A fitted model's guesses for known or invented materials (not first-principles results)

compound & space group & case & method & remark & result \\
\hline
amorphous As42Se41S17 & - & - & ML-r2SCAN+D3 & a learned potential made the glass & estimated bandgap energy with band tails omitted 1.8 eV \\
LaAlGa2O6 & Pnma & (100) surface & an ML model of the study of adsorption in HSE06+D4 (starting from r2SCAN's structures) & - & adsorption energy E_ads of OH calculated using HSE06 with the D4 dispersion correction 1.3 eV \\
Ba1 O6 Ta1 V1 & P3, no. 143 & - & ML-DFT (r2SCAN) & - & electronic part of the relative permittivity (ε_el) 4.2 \\
(101̄0)-oriented hexagonal Gd(OH)₃ surface & - & from the bulk band edges & ML-DFT (r2SCAN) & - & ionization potential (IP) 5.7 eV \\
δ-Ni₂Si(100) with an orthorhombic YF₃(010) overlayer & - & - & ML-r2SCAN+rVV10 & this method failed a lab check & separation work 0.8 J m⁻² \\
(112)-oriented Ge3 Rh1 Ru1 surface & P4̄c2, no. 116 & - & ML-DFT (PBEsol) & - & work function Φ 4.6 eV \\
(210)-oriented Al1 N3 Sn6 surface & P4̄, no. 81 & - & ML-DFT (r2SCAN) & - & work function Φ 4.3 eV \\
Ca1 Li2 O2 & I4₁/amd, no. 141 & - & ML-DFT (r2SCAN) & - & low-frequency dielectric constant 11 \\
a-Ge₅₉Te₃₄Se₇ & - & - & ML-r2SCAN with HSE06's shift & a learned potential made the glass; this method failed a lab check & estimated band gap energy by the Tauc method 0.4 eV \\
Ag2ThS2Se & Cmc21 & Se vacancy & ML-r2SCAN+rVV10 with HSE06 band edges & further charges may be stable & (0/-) CTL above the VBM 1.8 eV \\
(0001)-oriented Al2 Ge2 Pr1 surface & P3̄m1, no. 164 & - & ML-r2SCAN+rVV10 & - & work function Φ 4.3 eV \\
Cu(110)/1L ZrSe₃ contact & - & - & ML-r2SCAN+rVV10 & - & ideal work of separation (unrelaxed) 1.6 J m⁻² \\